cubic K2Mg2In9Fe9Rh12 in Im-3m | ML-r2SCAN meta-GGA | interband contribution to ε_2 at 3 eV: 12